1. CsPd2As2 [P-4m2]: ML-r2SCAN atomisation energy per atom 3.38 eV/atom
2. Mg3Zn3In [C2/m]: ML-r2SCAN interband contribution to ε2 at 1.5 eV 38.4
3. LiRh4AgGa2 [P4/mmm]: ML-r2SCAN average imaginary part of the interband relative permittivity (800–2500 nm) 27.8
4. Pnma SrCaGe(100)/F-43m indium phosphide (111)A interface, coincidence cell 2: ML-r2SCAN+rVV10 with HSE06 band edges band offset CBM(SrCaGe) − CBM(InP) 0.08 eV
5. YScN2 [P4/mmm]: ML-r2SCAN universal anisotropic index 0.0188
6. YAgGa [Imm2]: ML-r2SCAN negative of the ratio of the real to the imaginary part of the permittivity at 633 nm 0.26
7. PdFeAl5 [P3m1]: ML-r2SCAN universal anisotropic index 0.253
8. CrTl2S [R3m]: ML-r2SCAN+rVV10 luminous transmittance T_lum for a 10 nm thin film 26.9 %
9. InSbS3 [Cmce], (110) surface, from the bulk band edges: ML-HSE06 conduction band minimum below the vacuum level 4.45 eV
10. Ba6SrZr(BO3)6 [R-3], N on O's site, in the growth that favours it most: ML-r2SCAN with HSE06 band edges (remark: further charges may be stable) formation energy in the 0 charge state with the Fermi level at the valence band maximum 2.28 eV
11. ScYSe3 [Cmcm]: ML-r2SCAN+SOC electronic band gap at the r2SCAN+SOC level 0.43 eV
12. Ag3(NO3)S [P213]: ML-r2SCAN+rVV10 Young's modulus of elasticity 32.0 GPa
13. Y6SeSi2 [Immm]: ML-r2SCAN square root of the mean-square Fermi velocity 1.86 ×10⁵ m/s
14. LiHSi2O5 [Pnma]: ML-r2SCAN shifted to the HSE06 gap maximum theoretical PV efficiency for a 0.5-micrometer-thick absorber (direct absorption only) 0.0 %
15. MgCN2 [I-4m2], interstitial sulfur atom: ML-r2SCAN, against HSE06's band edges deepest defect energy level (above the VBM or below the CBM, whichever is closer) 1.67 eV
16. Li6Ti4Sn2O15 [P1]: ML-r2SCAN+D4 density ρ 4.33 g/cm^3
17. K2NaNbTe4 [I-42m]: ML-r2SCAN+rVV10 shifted to the HSE06 gap n(E ⊥ c) at 589 nm 3.33
18. K2NaTlCl6 [P21/c]: ML-HSE06 predicted minimum vertical gap between the valence and conduction bands 3.72 eV
19. Ra2Cu3O4Br2 [I4/mmm]: ML-r2SCAN Young's modulus of elasticity 63 GPa
20. ZnIn4P4Se [R3m], at 300 kelvin: ML-r2SCAN+rVV10 median mean free path of heat-carrying phonons 125 nm
21. GaRuO3 [P21/c]: ML-r2SCAN+SOC spin splitting of the valence band 0.00 meV
22. Na3BeHoSi2O8 [P21212]: ML-r2SCAN single-crystal elastic constant C44 53.8 GPa
23. IrZn2Si [P63/mmc]: ML-r2SCAN average imaginary part of the interband relative permittivity (800–2500 nm) 6.8
24. Ni2MnClO6 [P21/c]: ML-r2SCAN+U saturation magnetisation μ_0M_s 0.373 T